The numbers that follow are not calculations or measurements: all are machine-learned estimates of what the specified method would give. Some random noise has been added.

If ML-r2SCAN+rVV10 is used for a layer of Re(0001) on a substrate of TiC(110) (rock salt structure) with a sheet density of 5.3e14 S atoms per cm² sandwiched between them (remark: this method has passed no lab check, and failed one on pairs that react), the resulting separation energy per unit area (after relaxation, impurity kept on the side that minimizes the energy) is about 2.4 J/m2.
Using ML-HSE06, we find that the binding energy (separated minus paired, all defects neutral) for the defect formed when a vacant Ge site captures a single Fe interstitial in SiGe is 3.3 eV.
If you need the impurity-modified work of separation for an interface holding F at an areal density of 13.5 nm^-2 between Ir(111) and Si3N4(0001) (α-silicon nitride structure) (remark: not checked against measurements), ML-r2SCAN gives about 0.4 J/m².
With exchange and correlation described by ML-r2SCAN, the impurity-modified work of separation for an overlayer of Cu(111) on TiSi-ended Ti5Si3(0001) (Mn5Si3 structure) with B at an areal density of 6.3 nm^-2 at the buried interface (remark: not checked against measurements) is 3.0 J/m2.
Method: ML-HSE06; property: neutral-state binding energy; structure: the O monovacancy directly beside substitutional Si on the O site in rutile GeO2; value: 0.97 eV.
At the ML-r2SCAN+rVV10 level, the relaxed separation work for the Tl(0001)/W2C(101) (ζ-Fe2N structure) interface with a sheet density of 1.2e15 Ti atoms per cm² (remark: this method has passed no lab check, and failed one on pairs that react) is 2.4 J/m2.
What does ML-r2SCAN give for the relaxed film-substrate work of separation of the Re(0001)/TiO2(101) (rutile structure) stack with H impurities at 1.0e15 cm⁻² between the layers (remark: not checked against measurements)? 0.36 J/m².
For the defect-pair binding energy for Ni at an interstitial site immediately neighbouring the Zn interstitial in zinc-blende CdTe (remark: all defects neutral), the ML-HSE06 value is 1.1 eV.
